Within ML-DFT-HSE06, Y2Ag2Mn3O10 in #139 is found to have an optical dielectric constant of 6.63.
the I4/mcm Mo5Si3(101)/P63/mmc MoSe2(0001) contact was studied in ML-r2SCAN+rVV10 with HSE06 band edges (remark: this method failed a lab check), where its Schottky barrier height for electrons equals 0.55 eV.
RaGa4O7 in #1 was studied in ML-DFT-r2SCAN, where its shear modulus of elasticity equals 31.9 GPa.
SrV2CdSi2O11 in #14 was studied in ML-r2SCANh (remark: without LO-TO splitting), where its maximum zone-center phonon frequency (no LO-TO splitting) equals 1110 cm⁻¹.
Within ML-r2SCAN+rVV10, the (0001) CsIn3Th3Te3 surface in #162 is found to have a specific surface energy of 0.32 J m-2.
CaMg2(PO4)2 in P-3 was studied in ML-r2SCAN0, where its optical dielectric constant equals 2.24.
Within ML-DFT-r2SCAN, PbHfOsO6 in P312 is found to have a hole effective mass of 1.43 m₀.
Tm2IrGa3 in P63/mmc was studied in ML-DFT-r2SCAN, where its bulk elastic modulus equals 118 GPa.
The (001) surface of V2Fe2B3SbO14 in P222 was studied in ML-RPBE, where its E_ads(H) from RPBE equals -0.83 eV.
Within ML-DFT-r2SCAN, Er3Mg2ZnSn2Au4 in #129 is found to have a bulk elastic modulus of 87 GPa.
Within ML-DFT-r2SCAN, the (201) Zr4Zn2O surface in #123 is found to have a workfunction of 3.82 eV.
Ga3Rh3Se6S2 in #12 was studied in ML-DFT-r2SCAN, where its bulk elastic modulus equals 56 GPa.
Ti2AgTeO6 in C2 (at 300 K) was studied in ML-DFT-r2SCAN, where its phonon thermal conductivity of the isotopically pure crystal equals 2.16 W m⁻¹ K⁻¹.
Within ML-r2SCAN+rVV10, CsCuBr2F in #11 is found to have a hole effective mass of 2.53 m₀.
Within ML-DFT-r2SCAN, Nb6InSb in Pm-3 is found to have a predicted energy gap of 0.00 eV.
Within ML-DFT-r2SCAN, the (110) BaNi2Ti2O7 surface in #139 is found to have an IP of 5.56 eV.
the (101) Pt2ZnGe surface in #14 was studied in ML-DFT-PBEsol, where its workfunction equals 4.87 eV.
Within ML-r2SCAN+rVV10, Fm-3m RbCl(100)/C2/m Nb6C5(11-1) (remark: this method failed a lab check) is found to have an interfacial work of separation of 0.68 J m-2.
Within an ML model of a dielectric-dependent hybrid+SOC, the junction between β-Al0.75Ga1.25O3 and β-Al1.25In0.25Ga0.5O3 on β-In0.25Ga1.75O3(001) (remark: this method failed a lab check) is found to have a hole barrier from the first layer into the second layer of 0.19 eV.
Within ML-r2SCAN+rVV10 with HSE06 band edges, Ga(010) on LiGaO2(010) (β-NaFeO2 structure) is found to have a Schottky barrier height for electrons of 1.36 eV.
Ba9B60O20 in P21 was studied in ML-DFT-r2SCAN, where its hole effective mass equals 0.90 m₀.
amorphous Te0.54As0.28Sb0.11Ge0.07 was studied in ML-r2SCAN with HSE06's shift (remark: a learned potential made the glass; this method failed a lab check), where its predicted optical band gap Eg from the Tauc plot equals 0.67 eV.
Within ML-RPBE, the (114) MnFeCoSi surface in #131 is found to have an E_ads(C) from RPBE of 1.60 eV.
Within ML-r2SCAN+rVV10, the (110) surface of K2Ba2O3 in Cm is found to have an IP of 2.40 eV.
Within ML-r2SCAN+rVV10, the V_Ag[0] defect in AgHg2AlSe4 in #121 (in the silver-rich limit) is found to have a defect formation energy of 0.79 eV.
Ti as a dilute alloying solute in elemental gallium in #227 was studied in ML-DFT-r2SCAN, where its heat of solution with respect to the pure elemental solute equals -0.44 eV.
the olivine-structured Mg2SiO4(100)–RuAl(110) interface was studied in ML-r2SCAN+rVV10 with HSE06 band edges, where its Schottky barrier height for electrons equals 3.33 eV.
Within ML-DFT-r2SCAN, Sb as a dilute alloying solute in gold is found to have a heat of solution with respect to the pure elemental solute of 0.60 eV.
Within ML-DFT-r2SCAN, La2CoGe2 in #12 is found to have a predicted energy gap of 0.00 eV.
Within ML-r2SCAN+rVV10 with HSE06 band edges, the N_Sb defect in Sr5La2Sb6 in #62 (remark: further charges may be stable) is found to have a (0/-) acceptor level above the valence band of 0.66 eV.
P212121 KAs(001) on P42/mnm SnO2(100) was studied in ML-r2SCAN+rVV10 with HSE06 band edges, where its hole barrier from the film into the substrate equals 3.38 eV.
Within ML-RPBE, the (001) ScCo2Ge2 surface in #139 is found to have an E_ads(H) from RPBE of 0.07 eV.